Ru3Cr on amorphous Al2O3 with 2 O/nm² between them / ML-r2SCAN (remark: a learned potential made the glass; this method failed a lab check) / effective work function 4.63 eV
Au3Zr on amorphous Al2O3 / ML-r2SCAN (remark: a learned potential made the glass; this method failed a lab check) / effective work function 4.31 eV
OsY electrode on amorphous HfO2 / ML-r2SCAN (remark: a learned potential made the glass; this method failed a lab check) / effective work function 3.33 eV
crystalline TiC electrode on amorphous HfSiO4 / ML-r2SCAN (remark: a learned potential made the glass; this method failed a lab check) / effective work function 5.04 eV
Mg3Ni electrode on amorphous ZrO2 / ML-r2SCAN (remark: a learned potential made the glass; this method failed a lab check) / effective work function 3.52 eV
Rh3Ni electrode on amorphous ZrO2 / ML-r2SCAN (remark: a learned potential made the glass; this method failed a lab check) / effective work function 4.71 eV
crystalline Cr3Hf on amorphous SiO2 / ML-r2SCAN (remark: a learned potential made the glass; this method failed a lab check) / effective work function 3.66 eV
crystalline Pt3Hf electrode on amorphous Al2O3 / ML-r2SCAN (remark: a learned potential made the glass; this method failed a lab check) / effective work function 4.79 eV